Estimates, from a fitted model

For each compound: ML-estimated transverse sound velocity [m/s]; ML-estimated Debye temperature [K]
V₂AuC: 2862 370
SmPt4P2: 1901 233
Ba₂NiO₃: 2475 298
Pd₄Sb₅.₀₆Sn₆.₉₄: 2008 219
Cu₂SiO₄: 3337 479
Fe₂LaB₂: 3278 444
Sn₀.₉₇Al₀.₀₃: 1659 193
Ge₄Rh₃: 2695 328
Li₃PS₃.₉₅Se₀.₀₅: 2577 332
V₂Mo₃: 3032 422
Ca₂Ge₃O₈: 3789 559
InSiS₃: 2298 248
NbSbPt: 2133 240
Ti6FeSb2: 3158 370
LuNi₀.₉₉Co₀.₀₁Sb: 2566 316
Nb₂Cr₃Cu₃Te₁₀: 1897 188